Learned estimates of DFT results for known or invented materials.

1. orthorhombic As4Sc5Te (#71), As_Te–Te_As double antisite, charge: 0: ML-r²SCAN energy to exchange two nearby atoms -0.2 eV
2. Lu3Si5 on top of AlGaSb2 (001): ML-r²SCAN with HSE06 band edges (remark: this method failed a lab check) electron barrier 0.3 eV
3. Sn–Ca–O–N glass (27 at.% Sn, 15.8 at.% Ca, 32 at.% O and 25.2 at.% N): ML-r²SCAN+rVV10 (remark: a learned potential made the glass) formation energy -1.4 eV/atom
4. tetragonal CuMnPdPt9 (#123): ML-r²SCAN plasma frequency 5.4 eV
5. amorphous As50Ag4Se46: ML-r²SCAN+rVV10 (remark: a learned potential made the glass) formation energy 0.0 eV/atom
6. Y–Te–O glass (21.4 at.% Y, 15.5 at.% Te and 63.1 at.% O): ML-r²SCAN with HSE06's shift (remark: a learned potential made the glass; this method failed a lab check) estimated Tauc gap 3.9 eV
7. hexagonal Se3VZr5(0001) surface (#193): ML-r²SCAN surface energy 1.2 J/m²
8. In6F19 (P1): ML-r²SCAN formation energy -2.7 eV per atom